Learned estimates of DFT results for materials that may not exist (not simulated directly).

a (131)-oriented Ca2Ge4Sn3 surface (space group No. 64) was studied in ML-r²SCAN, where its surface formation energy equals 0.62 J/m². Within ML-r²SCAN, Mn2Au2Te (space group No. 25) is found to have a formation enthalpy of -0.27 eV atom⁻¹. amorphous Ge19Ti14.3O66.7 was studied in ML-r²SCAN (remark: a learned potential made the glass), where its static relative permittivity equals 10.9. Within ML-r2SCAN with HSE06 band edges, a B interstitial (B_i) in HfOS (space group No. 198) (at the chemical potential limit most favorable to the defect) (remark: further charges may be stable) is found to have an energy of defect formation with the Fermi level at the gap centre of 3.60 eV. Within ML-r²SCAN, CsLiCdO2 (space group No. 12) is found to have a me* of 0.37 m₀. Within ML-r2SCAN+rVV10, KSrCdPTe (space group Cmc21) is found to have a formation enthalpy of -1.09 eV atom⁻¹. a Ga (001) [Cmce]/Ba2HfS4 (001) [I4/mmm] stack was studied in ML-r2SCAN+rVV10 (remark: this method failed a lab check), where its work of separation per unit area equals 0.71 J/m². A dilute Nb dopant in bcc Ta was studied in ML-r²SCAN, where its enthalpy of solution from the pure element equals 0.06 eV. MoN on InGaAs2(001) was studied in ML-r²SCAN, where its specific interfacial energy equals -2.17 J/m². a (30-31)-oriented CaLaPt8Ga2 surface (space group No. 191) was studied in ML-PBEsol, where its workfunction equals 4.44 eV. Se4AlBi2 (space group No. 140) was studied in ML-r²SCAN, where its predicted electronic band gap equals 0.00 eV. Within ML-r²SCAN, Ca2Si2As3P (space group C2) is found to have an average linear thermal expansion coefficient at 300 K of 10.1 10⁻⁶/K. Within ML-r2SCAN+rVV10, Na2CaCdAs2 (space group No. 26) is found to have a mh* of 0.49 m₀. amorphous GeAsTe (atomic ratio Ge:As:Te = 13:9:78) was studied in ML-r2SCAN+D3 (remark: a learned potential made the glass), where its form. energy equals 0.10 eV atom⁻¹. A neutral Sr vacancy in SrScIn (space group P4/nmm) (Sr-rich) was studied in ML-r²SCAN, where its E_form equals 2.36 eV. R-3m RbNdSe2(0001) on Pmn21 Ag3PS4(010) was studied in ML-r2SCAN+rVV10 (remark: this method failed a lab check), where its work of separation per unit area equals 0.23 J/m². an InP/In0.1875Al0.8125As0.1875Sb0.8125 heterostructure, (001) orientation, at the in-plane lattice constant of InP0.75Sb0.25 was studied in ML-HSE06 + spin-orbit coupling (remark: this method failed a lab check), where its conduction-band edge of the second layer above that of the first layer equals 0.88 eV. Within ML-HSE06, Pa3S4 (space group No. 220) is found to have a predicted electronic band gap of 0.00 eV. A neutral Ca vacancy in CaF2 (space group Fm-3m) (Ca-rich) was studied in ML-r²SCAN, where its E_form equals 14.99 eV. Within ML-r²SCAN, Bi and Pd on each other's sites in Pd3Bi2 (space group Ibam) (charge: 0) is found to have a close anti-site pair energy of 1.76 eV. A neutral Ni vacancy (VNi) in FeNiIr (space group No. 44) (Ni-rich conditions) was studied in ML-r²SCAN, where its E_form equals 1.64 eV. Within an ML model of a dielectric-dependent hybrid + spin-orbit coupling, a CaZrO3/KTaO3 heterostructure, (001) orientation, at the in-plane lattice constant of AgTaO3 (remark: this method failed a lab check) is found to have a valence-band edge of the first layer above that of the second layer of -0.14 eV. Within ML-r2SCAN+rVV10, a neutral Ge vacancy (VGe) in CuGeO3 (space group No. 51) (Ge-rich conditions) is found to have an E_form of 7.97 eV. BaGa on amorphous ZrO2 was studied in ML-r²SCAN (remark: a learned potential made the glass; this method failed a lab check), where its EWF equals 3.53 eV. amorphous Ta18.6B14O67.4 was studied in ML-r²SCAN (remark: a learned potential made the glass), where its static relative permittivity equals 11.8. The (110) surface of MgMn2Fe2IrO9 (space group P2/c) was studied in an ML model of the study of adsorption in HSE06 (starting from r2SCAN's structures), where its DFT-HSE06 adsorption energy of atomic hydrogen equals -1.35 eV. Within ML-r²SCAN, Cs9BaCa6H23 (space group No. 155) is found to have a mh* of 2.21 m₀. RuNiGa4 (space group No. 123) was studied in ML-LDA, where its bulk modulus K equals 151 GPa. the ZrPt3/InAlAs2 (001) contact was studied in ML-r²SCAN, where its specific interfacial energy equals 0.88 J/m². Within ML-r²SCAN, Fr2Rb2AmCd3F12 (space group No. 1) is found to have a predicted electronic band gap of 0.04 eV. double-layer TiTeS was studied in ML-r2SCAN+rVV10 (remark: this method failed a lab check), where its separation energy per unit area equals 0.319 J/m². In(101) on BaSO4(001) (baryte structure) was studied in ML-r2SCAN+rVV10 (remark: this method failed a lab check), where its interface separation energy equals 0.31 J/m².